# Machine-learning estimates for materials that may not exist (not calculations)

[an ML model of the study of adsorption in HSE06 (starting from r2SCAN's structures)] Al3Ga4Mo21 (Pm-3n), (110)-oriented surface: adsorption energy E_ads of H at the HSE06 level = -0.94 eV
[ML-RPBE] Ni5S2 (C2/c), (100) surface: ΔE_N (RPBE) = 0.79 eV
[ML-r2SCAN] WSi (P213), (100) surface: r²SCAN ΔE_ads(F) = -1.51 eV
[ML-RPBE] Ta2MoSi (P63/mmc), (0001) surface: ΔE_O (RPBE) = -2.13 eV
[ML-BEEF-vdW, on RPBE's structures] NbAu3 (I4/mmm), (112)-oriented surface: adsorption energy ΔE_H calculated with the BEEF-vdW functional = -0.11 eV
[ML-RPBE] RhPtAgIn (F-43m), (110)-oriented surface: ΔE_H (RPBE) = -0.43 eV
[an ML model of the study of adsorption in HSE06 (starting from r2SCAN's structures)] LaNi3As2 (P6/mmm), (10-10)-oriented surface: adsorption energy E_ads of O at the HSE06 level = -1.25 eV
[an ML model of the study of adsorption in HSE06 (starting from r2SCAN's structures)] MnRh3C (Pm-3m), (211)-oriented surface: OH adsorption energy (HSE06) = -0.53 eV
[ML-RPBE] LiW3Si6 (P4/nmm), (001)-oriented surface: ΔE_C (RPBE) = 3.03 eV
[ML-r2SCAN] ScPdZn (P-62m), (11-21)-oriented surface: ΔE_ads(CH3) at the r²SCAN level = 0.17 eV
[an ML model of the study of adsorption in HSE06+D4 (starting from r2SCAN+rVV10's structures)] AuGeTeO6 (C2/c), (001)-oriented surface: E_ads(S) from HSE06+D4 = 0.64 eV
[ML-r2SCAN] Ti4AlGe7 (I-4m2), (1110) surface: r²SCAN ΔE_ads(F) = -1.76 eV